Estimates for ideal, clean interfaces

At the ML-estimated r2SCAN+rVV10 level, cubic PtSn<sub>2</sub>(111)/orthorhombic HfSi(001) shows a work of separation of 1.74 J/m².
At the ML-estimated r2SCAN+rVV10 level, I4/mcm Co2B(101) on Fddd TiSi2(001) shows a work of separation of 4.1 J/m².
At the ML-estimated r2SCAN+rVV10 level, Pnma PtSi(011) on P63/mmc Ta2GaC(0001) shows a work of separation of 3.9 J/m².
At the ML-estimated r2SCAN+rVV10 level, P4/nmm PrOCl(001) on Fm-3m SnF3(100) shows a work of separation of 0.34 J/m².
At the ML-estimated r2SCAN+rVV10 level, cubic ThN(100)/hcp Os(10-11) shows a work of separation of 3.44 J/m².
At the ML-estimated r2SCAN+rVV10 level, the Zn(0001)/MoB<sub>2</sub>(01−12) interface (remark: this method has passed no lab check, and failed one on pairs that react) shows a work of separation of 2.53 J/m².
According to ML-estimated r2SCAN+rVV10, orthorhombic Sr<sub>2</sub>Sn(100)/hexagonal AlN(11-20) has a work of separation of 1.01 J/m².
According to ML-estimated r2SCAN+rVV10, cubic ScAl<sub>3</sub>(100)/cubic BaSnO<sub>3</sub>(100) (remark: this method failed a lab check: work of separation) has a work of separation of 2.86 J/m².
At the ML-estimated r2SCAN+rVV10 level, B2 PrMg(110)/cubic BaSe(100) (remark: this method failed a lab check: work of separation) shows a work of separation of 0.64 J/m².
According to ML-estimated r2SCAN+rVV10, Pm-3n Mo3Ga(111) on R-3m RbHoO2(0001) (remark: this method failed a lab check: work of separation) has a work of separation of 0.54 J/m².
At the ML-estimated r2SCAN+rVV10 level, tetragonal CoPt(101)/orthorhombic Cu<sub>2</sub>GeTe<sub>3</sub>(101) shows a work of separation of 1.86 J/m².
According to ML-estimated r2SCAN+rVV10, bcc K(111)/trigonal Sm<sub>2</sub>O<sub>2</sub>S(0001) (remark: this method failed a lab check: work of separation) has a work of separation of 0.46 J/m².
At the ML-estimated r2SCAN+rVV10 level, monoclinic BaBiO<sub>3</sub>(10-1)/rhombohedral B<sub>6</sub>As(10-11) shows a work of separation of 3.38 J/m².
According to ML-estimated r2SCAN+rVV10, Pbca PdS2(001) on I-42d ZnGeP2(100) has a work of separation of 0.35 J/m².
At the ML-estimated r2SCAN+rVV10 level, trigonal Ni<sub>2</sub>In<sub>3</sub>(10-10)/fcc Pd(100) shows a work of separation of 3.59 J/m².
According to ML-estimated r2SCAN+rVV10, cubic ZrMo<sub>2</sub>(111)/fcc Pd(100) has a work of separation of 5.25 J/m².
At the ML-estimated r2SCAN+rVV10 level, Al(111) on HfO2(100) (polar orthorhombic hafnia structure) (remark: this method failed a lab check: a work of adhesion's change between two substrates) shows a work of separation of 1.16 J/m².
According to ML-estimated r2SCAN+rVV10, hexagonal BaAgSb(11-20)/orthorhombic RuGa<sub>2</sub>(001) has a work of separation of 1.68 J/m².
According to ML-estimated r2SCAN+rVV10, Fd-3m C(111) on P63/mmc MoS2(0001) has a work of separation of 0.99 J/m².
At the ML-estimated r2SCAN+rVV10 level, trigonal PtSe<sub>2</sub>(0001)/tetragonal HgCdTe<sub>2</sub>(100) [zincblende (110)] (remark: this method failed a lab check: work of separation) shows a work of separation of 0.27 J/m².
At the ML-estimated r2SCAN+rVV10 level, rhombohedral LaAlO<sub>3</sub>(0001)/hexagonal SrIn<sub>2</sub>P<sub>2</sub>(0001) shows a work of separation of 1.04 J/m².
At the ML-estimated r2SCAN+rVV10 level, CsCl-type ThTe(110)/rhombohedral InSe(0001) (remark: this method failed a lab check: work of separation) shows a work of separation of 0.68 J/m².
According to ML-estimated r2SCAN+rVV10, the NiAl(110)/Mo-ended Mo<sub>3</sub>Si(110) interface (remark: this method has passed no lab check, and failed one on pairs that react) has a work of separation of 4.17 J/m².
According to ML-estimated r2SCAN+rVV10, Pa-3 CuS2(110) on Fm-3m Cu(110) has a work of separation of 2.15 J/m².